Machine-learning estimates, not calculations

## hexagonal La2O3 (P-3m1, No. 164), O_i–Cu_i
ML-predicted HSE06 results
remark: shallow levels aren't counted
(-/3-) charge transition level above the VBM: 4.75 eV